Output of a DFT surrogate for possibly hypothetical materials (not first-principles results):

Task: estimate the ML-r2SCAN result for Ca₂PdSiGa (No. 164).
Answer: plasma energy ħω_p 3.6 eV

Q: What does ML-r2SCAN+rVV10 with HSE06 band edges give for monolayer BiOBr on Ni(111) (remark: this method failed a lab check)?
A: The ΦBn is -0.5 eV.

Q: What does ML-r2SCAN with hybrid band edges give for a-Y₀.₆Nb₀.₄O₁.₁₆N₀.₅ on a 4H-SiC substrate (remark: a learned potential made the glass; this method failed a lab check)?
A: The CBO (barrier for electrons) is -0.6 eV.

Q: What does ML-r2SCAN+rVV10 give for Ni2TaF9 (P-3m1)?
A: The estimated energy gap is 3.3 eV.

Q: What does ML-r2SCAN, from the Fermi surface give for Ag₃Sb (No. 59)?
A: The average plasma frequency ωp is 3.8 eV.

Q: What does ML-r2SCAN+U give for VO(NbO₄) (No. 62)?
A: The estimated energy gap is 2.3 eV.

Task: estimate the ML-r2SCAN result for selenium in nickel at 400 K.
Answer: intergranular segregation free energy -1.0 eV

Task: estimate the ML-HSE06 + spin-orbit coupling result for the GaAs₀.₇₅Sb₀.₂₅/Zn₀.₆₈₇₅Cd₀.₃₁₂₅Se heterojunction grown on Zn₀.₅Cd₀.₅Se(001) (remark: this method failed a lab check).
Answer: electron barrier from GaAs₀.₇₅Sb₀.₂₅ into Zn₀.₆₈₇₅Cd₀.₃₁₂₅Se 0.0 eV

Task: estimate the ML-r2SCAN+rVV10 result for ZrMgInTe₃ (No. 63) (remark: without LO-TO splitting).
Answer: highest-frequency Γ mode without LO–TO splitting 265 1/cm

Task: estimate the ML-r2SCAN result for Ce₂O₃ (cerous oxide) (No. 62).
Answer: shear modulus of elasticity 52 GPa

Q: What does ML-r2SCAN and r2SCAN+rVV10 give for NaHSO4 (P21/c)?
A: The high-frequency dielectric constant ε∞ is 2.2.

Q: What does ML-r2SCAN with HSE06's shift give for amorphous Ge46Fe37Ba17 oxide (remark: a learned potential made the glass; this method failed a lab check)?
A: The estimated Tauc-plot optical bandgap is 4.3 eV.

Q: What does ML-r2SCAN give for YAu₂InSi (No. 129)?
A: The estimated energy gap is 0.0 eV.

Q: What does ML-r2SCAN with HSE06's shift give for amorphous N87Al13 oxide (remark: a learned potential made the glass; this method failed a lab check)?
A: The estimated Tauc-plot optical bandgap is 4.5 eV.

Task: estimate the ML-r2SCAN result for HfTi₆Sn₄ (No. 14).
Answer: shear modulus of elasticity 53 GPa

Q: What does ML-r2SCAN+rVV10 give for Cu(001) on LaScO3(001) (orthorhombic perovskite structure) (remark: this method failed a lab check)?
A: The interface separation energy is 1.3 J/m^2.